intermetallic Cs2AuBi(100) in Cmcm | ML-DFT-r2SCAN | valence band maximum below the vacuum level 1.6 eV
Ra3Pa3NbO13 in P21212, (001) surface | ML-DFT-r2SCAN | valence band maximum below the vacuum level 4.6 eV
magnesium selenide (MgSe2) in P2_1, (111) slab | ML-r²SCAN+rVV10 | valence band maximum below the vacuum level 5.6 eV
LiBa2CaLaSi2N6 in Cc, (110) surface | ML-DFT-r2SCAN | valence band maximum below the vacuum level 2.3 eV
barium sodium fluoride (Ba2NaF8) in Immm, (112) slab | ML-DFT-r2SCAN | valence band maximum below the vacuum level 8.0 eV
terbium niobium oxide (TbNbO4) in P2/c, (010) slab | ML-DFT-r2SCAN (remark: 4f levels left out) | valence band maximum below the vacuum level 7.8 eV
lutetium iron oxide (Lu3FeO6) in Cmc2_1, (110) slab | ML-DFT-r2SCAN | valence band maximum below the vacuum level 4.9 eV
indium tantalum oxide (InTaO4) in Pnc2, (102) slab | ML-r²SCAN+U | valence band maximum below the vacuum level 7.1 eV